Estimates for ideal, clean interfaces

ML-r2SCAN+rVV10 gives a film of antiperovskite Ti<sub>3</sub>InN (100) on cubic RuAl (110) a work of separation of 4.2 J/m².
ML-r2SCAN+rVV10 gives a film of tetragonal Ta<sub>4</sub>N<sub>5</sub> (100) on hexagonal BaAgP (10-10) (remark: this method failed a lab check: work of separation) a work of separation of 1 J/m².
ML-r2SCAN+rVV10 gives a film of fcc Al (111) on antiperovskite Na<sub>3</sub>OCl (100) (remark: this method failed a lab check: work of separation) a work of separation of 1.5 J/m².
ML-r2SCAN+rVV10 predicts that R-3 YI3(0001) on R-3m Sb2Te3(0001) has a work of separation of 0.2 J/m².
ML-r2SCAN+rVV10 predicts that Im-3m Mo(111) on R-3m KDyS2(10-14) (remark: this method failed a lab check: work of separation) has a work of separation of 1.6 J/m².
ML-r2SCAN+rVV10 gives a film of tetragonal Nb<sub>5</sub>Si<sub>3</sub> (100) on tetragonal NbAs (001) a work of separation of 4.5 J/m².
ML-r2SCAN+rVV10 predicts that a film of cubic HoTl (110) on orthorhombic NiSi (011) has a work of separation of 2.8 J/m².
ML-r2SCAN+rVV10 predicts that a film of hexagonal YGa<sub>2</sub> (10-11) on hexagonal Tm (0001) has a work of separation of 2.6 J/m².